# Estimates from a network trained on simulations (not simulated directly)

Crystal; Symmetry; System; Method; Remark; Result
Mn3Mo/hafnium oxide stack; -; -; ML-DFT (r2SCAN); a learned potential made the glass; ideal work of separation with unrelaxed surfaces 2.81 J m⁻²
K2LaP2S7; P21/c; -; ML-DFT (r2SCAN); -; r2SCAN electronic dielectric constant 4.18
Tl2TaO4; I4/mmm; -; ML-DFT (r2SCAN); -; B0 76 GPa
Ta5Ag; Cmmm; -; ML-DFT (r2SCAN); -; predicted VBM–CBM gap 0.00 eV
RbHfAsS; R3m; -; ML-r2SCAN and r2SCAN+rVV10; -; εs 20.5
FZr3Zn4; Im-3m; (310)-oriented surface; ML-DFT-PBEsol; -; surface energy γ 1.53 J m⁻²
rhodium(100)–1L-WSi2N4 interface; -; -; ML-r2SCAN+rVV10; -; work of separation without relaxation 0.60 J m⁻²
Ca3Ga4Cu2; C2/m; -; ML-DFT (r2SCAN); -; bare plasma frequency ωpl 3.90 eV